Machine-learning estimates, not calculations

1. Pt2Te3 (0001) grown on CuAl2 (101): surrogate r²SCAN+rVV10 work of separation 0.8 J/m2
2. P4/nmm ZrSiSe(001) on P63mc MgTe(10-10): surrogate r²SCAN+rVV10 (remark: this method failed a lab check: work of separation) work of separation 0.3 J/m2
3. Na (100) grown on Ir (100): surrogate r²SCAN+rVV10 work of separation 2.1 J/m2
4. Bi2Ru2O7 (110) grown on TiNiSn (110): surrogate r²SCAN+rVV10 (remark: this method failed a lab check: work of separation) work of separation 3.2 J/m2